Estimates for ideal, clean interfaces

orthorhombic BaPd(010)/tetragonal NbGa₃(001) was studied in ML-predicted r2SCAN+rVV10, where its work of separation equals 1.31 J/m².

Within ML-predicted r2SCAN+rVV10, cubic ScPt(110)/hexagonal TaS₂(0001) is found to have a work of separation of 1.97 J/m².